Estimates for ideal, clean interfaces

surrogate r2SCAN+rVV10 predicts that I4₁/amd NbBO₄(110) with a P3₁21 B₂O₃(01-11) overlayer has a separation work of 0.4 J/m2. surrogate r2SCAN+rVV10 predicts that Pcca BiGaO₃(001) with a P6₂22 NbGe₂(10-11) overlayer (remark: this method failed a lab check: work of separation) has a separation work of 1.2 J/m2. surrogate r2SCAN+rVV10 gives I-42m Cu₂ZnGeSe₄(001) with a Fm-3m Ir(100) overlayer (remark: this method failed a lab check: work of separation) a separation work of 2.2 J/m2. surrogate r2SCAN+rVV10 predicts that I4₁/amd Zr₉S₂(001) with a Pm-3m ZrRu(100) overlayer has a separation work of 5.2 J/m2. surrogate r2SCAN+rVV10 predicts that Im-3m Li(110) with a Pm-3m RuAl(100) overlayer has a separation work of 3.2 J/m2. surrogate r2SCAN+rVV10 gives C2/c Y₂SiO₅(10-1) with a C2/c Y₂GeO₅(10-1) overlayer a separation work of 2.2 J/m2. surrogate r2SCAN+rVV10 predicts that Cmce KO(110) with a Fd-3m ScNi₂(100) overlayer (remark: this method failed a lab check: work of separation) has a separation work of 1.5 J/m2. surrogate r2SCAN+rVV10 gives Fm-3m RbCl(100) with a Fm-3m TiC(100) overlayer (remark: this method failed a lab check: work of separation) a separation work of 0.2 J/m2. surrogate r2SCAN+rVV10 gives P6₃/mcm Hf₅Al₃N(0001) with a Cmcm ZrTe₅(010) overlayer a separation work of 1.7 J/m2. surrogate r2SCAN+rVV10 gives Fd-3m LiZn(100) with a Fm-3m Pb(111) overlayer a separation work of 1.3 J/m2. surrogate r2SCAN+rVV10 predicts that P6₃/mmc Hf₂S(10-12) with a Cmcm SrSn(111) overlayer has a separation work of 1.9 J/m2. surrogate r2SCAN+rVV10 gives Ima2 Ca₂Ga₂O₅(010) with a P-6m2 LiPd(0001) overlayer (remark: this method failed a lab check: work of separation) a separation work of 2.4 J/m2.